{"formula": "Cu1 F2 O2", "sg": "C2/m, monoclinic", "xc": "ML-r2SCAN and r2SCAN+rVV10", "low-frequency dielectric constant": 4.9}
{"formula": "Bi1 Mg2 O6 Sc1", "sg": "R3, rhombohedral", "xc": "ML-r2SCAN", "low-frequency dielectric constant": 13}
{"formula": "bixbyite-type Tm2S3", "xc": "ML-r2SCAN and r2SCAN+rVV10", "low-frequency dielectric constant": 12}
{"formula": "Mg1 Ni1 O4 Si1", "sg": "Pnma, orthorhombic", "xc": "ML-r2SCAN+U and HSE06", "low-frequency dielectric constant": 7}